| crystal | space group | theory | adsorption energy of H by HSE06+D4 [eV] |
|---|---|---|---|
| ZnCuLiGeP4(010) surface | No. 7 | an ML model of the study of adsorption in HSE06+D4 (starting from r²SCAN's structures) | -0.40 |